Properties predicted by machine learning for known or invented materials (not first-principles results).

Nb3Sn/β-Ga2O3(100) interface
functional: ML-DFT-r2SCAN
interface energy: -0.11 J/m²

V2B3 on CdS(000-1)
functional: ML-DFT-r2SCAN
interface energy: 1.48 J/m²

TiSb2 on AlGaN2(0001)
functional: ML-DFT-r2SCAN
interface energy: 0.72 J/m²

MnSi/InGaP2(001) interface
functional: ML-DFT-r2SCAN
interface energy: 1.87 J/m²